Compound	Theory	Remark	Volumetric mass density [g/cm^3]
glassy Te-Zn-As (23 at.% Zn and 4 at.% As, balance Te)	ML-r²SCAN+rVV10	a learned potential made the glass	5.54
glassy barium titanium silicon oxide (Ba<sub>0.45</sub>Ti<sub>0.35</sub>Si<sub>0.2</sub>O<sub>1.55</sub>)	ML-r²SCAN+rVV10	a learned potential made the glass	4.38
glassy IGZO (Ga:Zn:In = 54:24:22)	ML-r²SCAN+rVV10	a learned potential made the glass	5.70
glassy Se-Ge-As-Te (35 at.% Ge, 13 at.% As and 13 at.% Te, balance Se)	ML-r²SCAN+rVV10	a learned potential made the glass	4.73
amorphous Hf52Ba25La23 oxide	ML-r²SCAN+rVV10	a learned potential made the glass	7.33
a-Hf-Fe-Ta (36 at.% Fe and 20 at.% Ta, balance Hf)	ML-DFT (r2SCAN)	a learned potential made the glass	13.23
glassy S-Ga-As (20 at.% Ga and 11 at.% As, balance S)	ML-r²SCAN+rVV10	a learned potential made the glass	2.91
glassy tin aluminum oxide (Sn<sub>0.61</sub>Al<sub>0.39</sub>O<sub>1.805</sub>)	ML-r²SCAN+rVV10	a learned potential made the glass	5.58
amorphous Sn38W24Zn20Al18 oxide	ML-r²SCAN+rVV10	a learned potential made the glass	6.01
glassy SiMgON (32 at.% Si, 4.4 at.% Mg, 54.1 at.% O and 9.5 at.% N)	ML-r²SCAN+rVV10	a learned potential made the glass	2.47
glassy indium tin zinc gallium oxide (In<sub>0.52</sub>Sn<sub>0.31</sub>Zn<sub>0.09</sub>Ga<sub>0.08</sub>O<sub>1.61</sub>)	ML-r²SCAN+rVV10	a learned potential made the glass	6.61
glassy lead barium bismuth oxide (Pb<sub>0.72</sub>Ba<sub>0.25</sub>Bi<sub>0.03</sub>O<sub>1.015</sub>)	ML-r²SCAN+rVV10	a learned potential made the glass	7.33
amorphous Hf72Ni21La7 oxide	ML-r²SCAN+rVV10	a learned potential made the glass	8.82
amorphous La0.46Nb0.41Si0.13O1.98	ML-r²SCAN+rVV10	a learned potential made the glass	5.26
glassy AlSiON (24 at.% Al, 15.3 at.% Si, 48.5 at.% O and 12.1 at.% N)	ML-r²SCAN+rVV10	a learned potential made the glass	2.91
glassy B-Co-C (35 at.% Co and 3 at.% C, balance B)	ML-DFT (r2SCAN)	a learned potential made the glass	6.51